These calculated values have been blurred a little, so none is exact.

The short answer is that the approximate r2SCAN+rVV10 work of separation per unit area for a LaZn5(10-10)/CuAlTe2(001) stack (remark: this method failed a lab check: work of separation) is 1.8 J/m^2.
The short answer is that the approximate r2SCAN+rVV10 work of separation per unit area for a CuNbO3(110)/Y2SiO5(10-1) stack is about 1.25 J/m^2.
Note that the approximate r2SCAN+rVV10 work of separation per unit area for a NiSb(10-10)/CrB(111) stack is 1.33 J/m^2.
Note on a SrN2O6(110)/Zn2V2O7(021) stack: work of separation per unit area with approximate r2SCAN+rVV10 is 0.2 J/m^2.
The approximate r2SCAN+rVV10 number for the work of separation per unit area of a ZrN(100)/RhSi(100) stack is about 2.40 J/m^2.
The work of separation per unit area for I41/a SrZnF4(001) on P42/nmc ZrO2(100), according to approximate r2SCAN+rVV10, is about 1.68 J/m^2.
As for an AgCoO2(10-10)/AlAs(110) stack, the work of separation per unit area with approximate r2SCAN+rVV10 comes out at 1.49 J/m^2.
Approximate r2SCAN+rVV10 puts the work of separation per unit area for an Ag3Sn(100)/SrTa4O11(11-20) stack (remark: this method failed a lab check: work of separation) at 1.13 J/m^2.
With approximate r2SCAN+rVV10, the work of separation per unit area for a VIr3(111)/Cu3Sn(100) stack is 3.98 J/m^2.
The table lists the approximate r2SCAN+rVV10 work of separation per unit area for a SrCaSi(101)/Zr3GeO8(101) stack as 2.3 J/m^2.
For Li(110) on top of Ta-ended Ta2N(10−11) (ε-Fe2N structure), we find the approximate r2SCAN+rVV10 interface separation energy to be about 2.64 J/m^2.
Q: What is the approximate r2SCAN+rVV10 work of separation per unit area for Pnma GeS(100) on P-3m1 PtS2(0001)? A: about 0.52 J/m^2.
The value we adopt for the approximate r2SCAN+rVV10 work of separation per unit area of a tetragonal PbTiO3(100)/orthorhombic perovskite BaTiO3(100) stack is about 3.1 J/m^2.
Note that the approximate r2SCAN+rVV10 work of separation per unit area for a PtSn(10-10)/ErAs(100) stack is 1.32 J/m^2.
For Sn(100) on top of VN(001) (rock salt structure), the approximate r2SCAN+rVV10 interface separation energy is 1.2 J/m^2.
The approximate r2SCAN+rVV10 result for the work of separation per unit area of a W2C(101)/RbErO2(0001) stack (remark: this method failed a lab check: work of separation) is 0.30 J/m^2.
For the work of separation per unit area of a TiSi(210)/ScGe(001) stack, approximate r2SCAN+rVV10 yields about 2.02 J/m^2.
